Surrogate-model predictions

| Formula | Symmetry | Case | Theory | Migration barrier [eV] |
|---|---|---|---|---|
| SiC | F-43m | mobile interstitial P [+3], 3C | ML-r2SCAN | 2.43 |